Q: What does ML-r2SCAN and r2SCAN+rVV10 give for CH3Br3Se in P21/c?
A: The high-frequency dielectric constant ε∞ is 3.91.

Q: What does ML-r2SCAN+rVV10 give for amorphous Si83Sr17 oxynitride with 85% N (remark: a learned potential made the glass)?
A: The modulus of elasticity is 169 GPa.